Estimated by a model fitted to DFT

| Formula | Method | Remark | Work of separation [J/m²] |
|---|---|---|---|
| P-6m2 WC(10-10) on P-43m Cu3TaSe4(100) | surrogate r²SCAN+rVV10 | this method failed a lab check: work of separation | 1.06 |
| film of Ta (110) on Sr-terminated SrZrO3 (010) | surrogate r²SCAN+rVV10 | this method failed a lab check: a work of adhesion's change between two substrates | 1.41 |
| NbN (100) [Fm-3m]/LuRh2 (111) [Fd-3m] junction | surrogate r²SCAN+rVV10 | - | 3.03 |
| LaAlO3 (110) [Pm-3m]/Cu2SnS3 (010) [Cc] junction | surrogate r²SCAN+rVV10 | - | 1.48 |
| TiN (100) [Fm-3m]/MoC (10-10) [P-6m2] junction | surrogate r²SCAN+rVV10 | - | 2.23 |
| Fm-3m MgO(100) on Pm-3m CsHgF3(100) | surrogate r²SCAN+rVV10 | - | 1.03 |
| P63/mmc Ru(10-11) on I4/mcm CoSn2(100) | surrogate r²SCAN+rVV10 | - | 2.82 |
| Cu3Al (100) [Pmmn]/Si (111) [Fd-3m] junction | surrogate r²SCAN+rVV10 | this method failed a lab check: work of separation | 2.7 |
| Ti2GaN (0001) [P63/mmc]/BeO (0001)A [P63mc] junction | surrogate r²SCAN+rVV10 | this method failed a lab check: work of separation | 3.34 |
| Cu3Au(111) on AlF3(11−20) (rhombohedral trifluoride structure) | surrogate r²SCAN+rVV10 | this method failed a lab check: a work of adhesion's change between two substrates | 0.3 |
| AgGaSe2 (110) [I-42d]/MgMoO4 (110) [C2/m] junction | surrogate r²SCAN+rVV10 | - | 0.43 |
| I4/mmm Sr4P2O(101) on R-3c RhF3(01-12) | surrogate r²SCAN+rVV10 | - | 2.52 |
| Au(001) on LaInO3(001) (orthorhombic perovskite structure) | surrogate r²SCAN+rVV10 | this method failed a lab check: a work of adhesion's change between two substrates | 1.2 |
| SrMg (110) [Pm-3m]/CuAl (001) [C2/m] junction | surrogate r²SCAN+rVV10 | - | 2.32 |
| Al (111) [Fm-3m]/BAs (111)A [F-43m] junction | surrogate r²SCAN+rVV10 | this method failed a lab check: work of separation | 1.8 |
| Ti2AlN (0001) [P63/mmc]/CuAl2 (101) [I4/mcm] junction | surrogate r²SCAN+rVV10 | - | 3.91 |
| Cd(0001) on CaO(001) (rock salt structure) | surrogate r²SCAN+rVV10 | this method failed a lab check: a work of adhesion's change between two substrates | 0.63 |
| ZrGe (001) [Pnma]/SrBr2 (100) [P4/n] junction | surrogate r²SCAN+rVV10 | this method failed a lab check: work of separation | 0.65 |
| film of Zr (0001) on NiSi (210) | surrogate r²SCAN+rVV10 | this method has passed no lab check, and failed one on pairs that react | 3.83 |
| WC (10-11) [P-6m2]/TaB (111) [Cmcm] junction | surrogate r²SCAN+rVV10 | - | 5.7 |
| Pm-3m NbO(100) on Fd-3m ZnCr2O4(100) | surrogate r²SCAN+rVV10 | this method failed a lab check: work of separation | 3.42 |
| film of Ce (001) on TiSi (110) | surrogate r²SCAN+rVV10 | this method has passed no lab check, and failed one on pairs that react | 2.46 |
| BeO (11-20) [P63mc]/SrCaSi (001) [Pnma] junction | surrogate r²SCAN+rVV10 | - | 0.57 |
| IrO2 (110) [P42/mnm]/MgRh2O4 (100) [Fd-3m] junction | surrogate r²SCAN+rVV10 | this method failed a lab check: work of separation | 3.49 |